- interface of β-(In₀.₁₂₅Ga₀.₈₇₅)₂O₃ with β-(Al₀.₇₅Ga₀.₂₅)₂O₃ (substrate: β-Ga₂O₃(001)): an ML model of a dielectric-dependent hybrid + SOC (remark: this method failed a lab check) electron barrier from the first layer into the second 1.42 eV
- TiPt3 on N-terminated diamond(110): ML-r²SCAN interface energy 5.05 J/m²
- Sr2Au4InAl3 (P-4m2): ML-r²SCAN estimated band gap 0.00 eV
- Fm-3m Au(100) on P-4m2 InGaAs2(100) [zincblende (110)]: ML-r2SCAN+rVV10 (remark: this method failed a lab check) work of separation 1.42 J/m²
- Pt(111) coating on KCl(001): ML-r2SCAN+rVV10 (remark: this method failed a lab check) work of separation 0.50 J/m²
- amorphous Si52La34B14 oxide: ML-r2SCAN+rVV10 (remark: a learned potential made the glass) formation energy -3.22 eV/atom
- Ag3Nb on amorphous Al2O3: ML-r²SCAN (remark: a learned potential made the glass) unrelaxed work of separation 0.61 J/m²
- amorphous Al46Ta29Si25 oxide: ML-r²SCAN (remark: a learned potential made the glass) formation energy -3.00 eV/atom
- MgNiP2O7 (P1), (1-13) surface, from the bulk band edges: ML-r2SCAN+U ionization energy 8.21 eV
- PdPt₃₁S₃₂ (Immm), Li incorporated on the Pt sublattice (LiPt): ML-HSE (remark: further charges may be stable) transition level above valence band (0/-1) 0.10 eV
- C₄H₁₄HfTi₈O₆ (P1̄): ML-r2SCAN+rVV10 (remark: without LO-TO splitting) highest zone-center phonon 2749 cm⁻¹
- interface of In₀.₅₆₂₅Al₀.₂₅Ga₀.₁₈₇₅As with InP (substrate: GaSb(110)): ML-HSE06 + SOC (remark: this method failed a lab check) electron barrier from the first layer into the second 0.11 eV
- 1L GeS contacted by Pt(111): ML-r2SCAN+rVV10 unrelaxed work of separation 2.30 J/m²
- C (P6₃/mmc), S at infinite dilution: ML-r2SCAN+rVV10 heat of solution from its element 4.54 eV
- Ba7Nb6O21 (P3m1), neutral Nb vacancy, Nb-rich: ML-r²SCAN formation energy 3.23 eV
- Ge₂In₆RuS₁₄ (P3): ML-r²SCAN hole mass 5.2 m_e
- Ag(111) on InTaO4(010) (wolframite structure): ML-r2SCAN+rVV10 (remark: this method failed a lab check) work of separation 1.00 J/m²
- C₁₅H₁₄O₅Mo (P1̄): ML-r2SCAN+rVV10 hole mass 16.5 m_e
- Ag₂AsO₆V (P1̄), C incorporated on the As sublattice (C_As), under the most favorable growth conditions for the defect: ML-r2SCAN with HSE06 band edges (remark: further charges may be stable) formation energy with Fermi level in mid gap 1.80 eV
- MnRh₃Zn₂ (Cmmm), pair of Mn_Rh and Rh_Mn antisite defects, charge: 0: ML-r²SCAN energy to exchange two nearby atoms 0.57 eV
- Cu₃NbO₄ (C2/c): ML-r2SCAN+U bulk modulus 82 GPa
- Fd-3m Bi2Ir2O7(100) on Fm-3m PbS(100): ML-r2SCAN+rVV10 (remark: this method failed a lab check) work of separation 0.98 J/m²
- body-centered cubic Nb, Sn at infinite dilution: ML-r²SCAN heat of solution from its element -0.80 eV
- LiUSnO6 (P-1): ML-r²SCAN estimated band gap 1.70 eV
- interface of AlAsP (6.25% P) with InGaAs (12.5% In) (substrate: GaAs(001)): ML-HSE06 + SOC (remark: this method failed a lab check) hole barrier from the first layer into the second -0.67 eV
- Tc dissolved in Co (hcp) at 500 K: ML-r²SCAN free energy of segregation to grain boundaries -0.22 eV
- WSi2 on β-Ga2O3(010): ML-r2SCAN with HSE06 band edges (remark: this method failed a lab check) electron barrier 0.42 eV
- ordered GaTe₀.₇₅Se₀.₂₅ (P6₃/mmc): ML-r2SCAN+rVV10 shear modulus 17.6 GPa
- (1 0 0)-oriented Ag₄La₂S₅ surface (Pnna), from the bulk band edges: ML-r²SCAN ionization energy 5.44 eV
- amorphous Al64Sc23As13 oxide: ML-r²SCAN (remark: a learned potential made the glass) estimated gap with tail states 3.94 eV
- BeH₂ (P4₁2₁2): ML-r²SCAN mean lattice thermal conductivity with one isotope of each element at 300 K by the Boltzmann equation in r2SCAN 14.5 W/(m K)
- CdBa3O4 (Pmn21), at 300 K: ML-r²SCAN isotopically pure lattice thermal conductivity 2.72 W/(m K)